Neural-network predictions (not simulated directly).

According to ML-DFT (r2SCAN), RbLi2BTe3 (C2/m) (at 300 K) has a lattice contribution to thermal conductivity in the isotopically pure limit of 0.49 W/mK.
According to ML-DFT (r2SCAN), GdYO2(OH)2 (Pm) (at 300 K) has a lattice contribution to thermal conductivity in the isotopically pure limit of 6.6 W/mK.